| compound | space group | system | theory | remark | result |
|---|---|---|---|---|---|
| rhombohedral CaSb2Te4 | R-3m | hydrogen in an interstitial position | an ML model of the study of a defect (r2SCAN, against HSE06's band edges) | further charges may be stable | ΔH_f of the defect at E_F = E_VBM + E_g/2 in its most favorable growth limit 1.72 eV |
| trigonal ordered HfSe1.5Te0.5 | P-3m1 | - | ML-r2SCAN and r2SCAN+rVV10 | - | static dielectric constant ε_0 32.7 |
| MgCd4TeS4 | P-1 | - | ML-r2SCAN, averaged at 300 K, over all directions | - | average hole effective mass 0.88 mₑ |
| amorphous HfO2 covered by Pd3Mo, with 2 O/nm² at the interface | - | - | ML-r²SCAN | a learned potential made the glass; this method failed a lab check | effective work function 4.83 eV |
| tetragonal NaAlSi | P4/nmm | (001) facet | an ML model of the study of adsorption in HSE06 (starting from r2SCAN+rVV10's structures) | - | ΔE_H* (HSE06) 0.54 eV |
| monoclinic Na2Mn2GeO6 | C2/m | - | ML-r2SCAN+U | - | conduction-band effective mass 2.8 mₑ |
| amorphous SiO2 covered by AuSr | - | - | ML-r²SCAN | a learned potential made the glass | unrelaxed work of separation 1.84 J m-2 |
| monoclinic CsTi2Ag4F13 | P21 | - | ML-HSE06 | - | ε_∞ 2.59 |